Machine-learning estimates for possibly hypothetical materials:

With ML-r²SCAN, we obtain for ScNi$_3$Zn$_9$ (C2/m) a plasma frequency of 4.24 eV.
With ML-r²SCAN, we obtain for La$_2$Nb$_3$Si$_4$ (Pnma) a plasma frequency of 1.76 eV.
With ML-r2SCAN+rVV10, we obtain for Ta8Ti3FeS24 (C2/m) a plasma frequency of 1.43 eV.
Calculations on Y3MgPd8 (R3m) with ML-r²SCAN yield a plasma frequency of 3.27 eV.
With ML-r²SCAN, we obtain for CaRh4Sn12 (Im-3) a plasma frequency of 2.80 eV.
Calculations on Mg8AgZn2 (Immm) with ML-r²SCAN yield a plasma frequency of 5.90 eV.
With ML-r²SCAN, we obtain for IrCu2 (P-3m1) a plasma frequency of 6.71 eV.
Calculations on Cs$_2$Co$_6$Hg$_4$F$_{53}$ (Fd$\bar{3}$m) with ML-r2SCAN+rVV10 yield a plasma frequency of 0.50 eV.